Machine-learning estimates for materials that may not exist

Compound  Symmetry  Method  Remark  Result
La₂Ir₄ZnPd₃  No. 115  ML-r2SCAN meta-GGA  -  plasma frequency ωp 2.95 eV
Ni₆₀Ti₂₆Al₁₄ glass (at.%)  -  ML-r2SCAN meta-GGA  a learned potential made the glass  gravimetric density 6.89 g/cc